According to ML-DFT (r2SCAN), RaSiO$_3$ (C2/m) has an effective mass of electrons of 0.40 mₑ.
According to ML-r2SCAN+rVV10, Sn$_4$SiS$_6$ (Cc) has an effective mass of electrons of 1.03 mₑ.